# Surrogate-model predictions for known or invented materials (not calculations)

terbium ruthenate (#33), calculated at 300 K
functional: ML-r2SCAN+U
isotopically pure lattice thermal conductivity: 3.7 W/(m K)

Mn3Si5Tc8 (#221)
functional: ML-DFT-PBEsol
resistivity at 300 K: 42.5 μΩ cm

Ac2AsCuS5 (Pnma), (210) surface, from the bulk band edges
functional: ML-hybrid DFT (HSE06)
ionization potential: 5.20 eV

TiSi2 (111) (Fddd) contact to orthorhombic Sr2PdO3 (101)
functional: ML-r2SCAN+rVV10 with HSE06 band edges
remark: this method failed a lab check
electron barrier: 0.45 eV

ML ZrS2/Ir (110)
functional: ML-r2SCAN+rVV10
unrelaxed work of separation: 2.36 J/m²

Ge2La2Se (#166)
functional: ML-r2SCAN+rVV10
shear modulus: 30.2 GPa

Sr3Mn on an a-HfO2 substrate, interfacial oxygen 4.5 nm⁻²
functional: ML-DFT (r2SCAN)
remark: a learned potential made the glass
unrelaxed work of separation: 2.89 J/m²

TaZr on an a-HfO2 substrate
functional: ML-DFT (r2SCAN)
remark: a learned potential made the glass
unrelaxed work of separation: 3.48 J/m²

interface of Si1−xGex (x = 0.5) with Al0.5Ga0.5As0.6875P0.3125 on a (001) GaSb substrate
functional: ML-HSE06 with spin–orbit coupling
remark: this method failed a lab check
electron barrier from the first layer into the second: 0.52 eV

Sr2Te3Ni4 (Fmmm)
functional: ML-DFT (r2SCAN)
plasma frequency: 2.23 eV

Cu2La3Rh8Y (#160), neutral Y vacancy defect (VY), under yttrium-rich conditions
functional: ML-DFT (r2SCAN)
formation energy: 3.55 eV

Mn3Po2Te (Pmmn)
functional: ML-hybrid DFT (HSE06)
predicted band gap: 1.66 eV

Zn5TeSe4 (I-4)
functional: ML-r2SCANh
static dielectric constant: 9.3

Rb4TlBi(IO3)10 (C2), Rb on Bi's site, in the growth that favours it most
functional: ML-r2SCAN with HSE06 band edges
remark: further charges may be stable
formation energy with Fermi level in mid gap: 1.76 eV

Ni2Sc2O5 (C2)
functional: ML-r2SCAN+U, with PBEsol+U's ε∞
static dielectric constant: 15.1

LaNi2Al3 (P3m1)
functional: ML-DFT (r2SCAN)
plasma frequency: 4.15 eV